Estimates for ideal, clean interfaces

rhombohedral LaCuO2(01-12)/orthorhombic CsS(011) by ML-r2SCAN+rVV10 -> interfacial work of separation 0.56 J m-2
bcc Ta(110)/hexagonal ZnO(11-20) by ML-r2SCAN+rVV10 (remark: this method failed a lab check: work of separation) -> interfacial work of separation 3.04 J m-2
rhombohedral NiS(02-21)/zinc-blende BeTe(110) by ML-r2SCAN+rVV10 (remark: this method failed a lab check: work of separation) -> interfacial work of separation 0.68 J m-2
fcc Th(110)/palmierite-type Sr3V2O8(0001) by ML-r2SCAN+rVV10 (remark: this method failed a lab check: work of separation) -> interfacial work of separation 1.43 J m-2
cubic LaCd(111)/TiSi2-type RuAl2(101) by ML-r2SCAN+rVV10 (remark: this method failed a lab check: work of separation) -> interfacial work of separation 2.21 J m-2
tetragonal PdHg(101)/fcc Ag(110) by ML-r2SCAN+rVV10 -> interfacial work of separation 2 J m-2
P6/mmm MgB2(10-11) on Pm-3m Ti3InN(100) by ML-r2SCAN+rVV10 -> interfacial work of separation 3.17 J m-2
hexagonal ZrNi3(0001)/rhombohedral Bi2Se3(0001) by ML-r2SCAN+rVV10 (remark: this method failed a lab check: work of separation) -> interfacial work of separation 1.94 J m-2
tetragonal MoSi2(101)/tetragonal MgF2(100) by ML-r2SCAN+rVV10 (remark: this method failed a lab check: work of separation) -> interfacial work of separation 0.29 J m-2
rhombohedral Ni3S2(10-11)/WC-type MoP(0001) by ML-r2SCAN+rVV10 -> interfacial work of separation 3.54 J m-2
tetragonal TiAl(101)/trigonal SrMg2N2(0001) by ML-r2SCAN+rVV10 (remark: this method failed a lab check: work of separation) -> interfacial work of separation 1.8 J m-2
spinel Co3O4(100)/orthorhombic SiSe2(110) by ML-r2SCAN+rVV10 -> interfacial work of separation 0.68 J m-2
CuAu(101) on LiCl(110) (rock salt structure) by ML-r2SCAN+rVV10 (remark: this method failed a lab check: a work of adhesion's change between two substrates) -> interfacial work of separation 0.49 J m-2
Fd-3m TiW(110) [bcc (110)] on Cmcm NbB(001) by ML-r2SCAN+rVV10 -> interfacial work of separation 4.81 J m-2
C40 NbGe2(0001)/γ′-Cu3Al(001) by ML-r2SCAN+rVV10 -> interfacial work of separation 3.19 J m-2
hexagonal Pt2Si3(10-10)/tetragonal TiAl3(001) by ML-r2SCAN+rVV10 -> interfacial work of separation 3.06 J m-2
cubic TbHg(110)/spinel ZnAl2S4(110) by ML-r2SCAN+rVV10 (remark: this method failed a lab check: work of separation) -> interfacial work of separation 1.68 J m-2
skutterudite IrAs3(110)/cubic ErNiSb(110) by ML-r2SCAN+rVV10 -> interfacial work of separation 2.34 J m-2
CsCl-type HoHg(100)/rock-salt LiF(100) by ML-r2SCAN+rVV10 (remark: this method failed a lab check: work of separation) -> interfacial work of separation 0.59 J m-2
cubic NiAl(110)/monoclinic CuAl(10-1) by ML-r2SCAN+rVV10 -> interfacial work of separation 2.8 J m-2
Fd-3m ZnGa2O4(100) on P4/nmm SnO(001) by ML-r2SCAN+rVV10 -> interfacial work of separation 0.83 J m-2
tetragonal NbAs(101)/α-MoB(001) by ML-r2SCAN+rVV10 -> interfacial work of separation 3.22 J m-2
Fm-3m Al(100) on Cmmm Ta5B6(111) by ML-r2SCAN+rVV10 -> interfacial work of separation 3.19 J m-2
tetragonal TiSb2(112)/C15 NdMg2(111) by ML-r2SCAN+rVV10 -> interfacial work of separation 2.17 J m-2
monoclinic Hf2Te(001)/cubic Nb3Sn(100) by ML-r2SCAN+rVV10 -> interfacial work of separation 1.91 J m-2
bcc W(110)/hexagonal LaGa2(10-11) by ML-r2SCAN+rVV10 -> interfacial work of separation 3.2 J m-2
cubic ScSe(100)/tetragonal ZrAl3(001) by ML-r2SCAN+rVV10 -> interfacial work of separation 2.09 J m-2
tetragonal Ni3P(110)/cubic ZnSe2(110) by ML-r2SCAN+rVV10 (remark: this method failed a lab check: work of separation) -> interfacial work of separation 1.44 J m-2
rhombohedral Bi3Se4(0001)/CsCl-type NdZn(110) by ML-r2SCAN+rVV10 -> interfacial work of separation 2.1 J m-2
monoclinic Gd3BiO3(20-1)/cubic Si(111) by ML-r2SCAN+rVV10 -> interfacial work of separation 2.37 J m-2
tetragonal BaCu2O2(001)/tetragonal AgLaOS(102) by ML-r2SCAN+rVV10 -> interfacial work of separation 1.34 J m-2
rock-salt TbTe(100)/hexagonal TaS2(0001) by ML-r2SCAN+rVV10 -> interfacial work of separation 1.34 J m-2